Compound & Functional & Remark & Result \\
\hline
amorphous La51Si29Sc20 oxide & ML-DFT-r2SCAN & a learned potential made the glass & predicted electronic band gap taking tail states into account 4.33 eV \\
amorphous GeTeSe (atomic ratio Ge:Te:Se = 16:77:7) & ML-DFT-HSE06 & a learned potential made the glass & predicted band gap excluding tail states 1.30 eV \\
amorphous SiAsTeSe (atomic ratio Si:As:Te:Se = 18:32:30:20) & ML-DFT-HSE06 & a learned potential made the glass & predicted band gap excluding tail states 1.84 eV \\
amorphous GaSbS (atomic ratio Ga:Sb:S = 13:43:44) & ML-DFT-HSE06 & a learned potential made the glass & predicted band gap excluding tail states 1.67 eV \\